# Output of a DFT surrogate for materials that may not exist (not calculations)

* non-crystalline La29.7Si11O45.1N14.2: ML-r2SCAN (remark: a learned potential made the glass) E_form -2.9 eV/atom
* Co(0001) on top of MoN(10−11): ML-r²SCAN+rVV10 (remark: this method failed a lab check) W_sep 3.6 J m⁻²
* ScCrC2 in P63/mmc: ML-r2SCAN electrical resistivity at 300 K 76 μΩ-cm
* Al2 C1 Si1 Sr1 in Cmcm, (011) slab: ML-r2SCAN workfunction 3.2 eV
* Fe2 Mo2 Ni3 Pd3 Ta2 in P4mm, (114) slab: ML-r2SCAN specific surface energy 2.3 J m⁻²
* Ga1 La6 Si2 in P-62m: ML-r²SCAN, quasi-harmonic to first order average linear CTE at 300 K (r2SCAN) 12 10⁻⁶/K
* Nd3 Se7 Ta1 in C222_1: ML-r2SCAN static relative permittivity 25
* Cr1 N6 S1 Ti6 in P3_221, (10-10) slab: ML-r2SCAN N adsorption energy (r2SCAN) -1.0 eV